Surrogate-model predictions

Crystal, Theory, Work of separation [J/m²]
Fd-3m LuRh2(110) on P-31m Ta2N(10-10), ML-r2SCAN+rVV10, 4.12